Estimates for ideal, clean interfaces

TaN (10$\bar{1}$0) (P$\bar{6}$m2)/As$_2$Te$_3$ (100) (C2/m); ML-predicted r²SCAN+rVV10 (remark: this method failed a lab check: work of separation); work of interfacial separation 0.3 J/m²
InSe (0001) (P$\bar{6}$m2)/Ba$_2$PCl (0001) (R$\bar{3}$m); ML-predicted r²SCAN+rVV10; work of interfacial separation 0.2 J/m²